ML estimates for real and hypothetical materials:

ML-r2SCAN+rVV10 gives a (11-21)-oriented hexagonal Lu2Sb2WO8 surface in P63mc, hexagonal an IP of 4.60 eV.